# A fitted model's guesses for real and hypothetical materials (not calculations)

At the ML-r2SCAN+U level, Rb2ZnMnF6 (Fm-3m) shows an energy offset ΔE to the next same-spin valence band of 0.121 eV.
At the ML-DFT (r2SCAN) level, Cs2OsO3 (P63/m) shows an energy offset ΔE to the next same-spin valence band of 0.000 eV.
According to ML-r2SCAN+U, Ba₃ZrV₂O₉ (C2) has an energy offset ΔE to the next same-spin valence band of 0.036 eV.
At the ML-r2SCAN+U level, Sn₂CrTaO₆ (P6₃/mmc) shows an energy offset ΔE to the next same-spin valence band of 0.090 eV.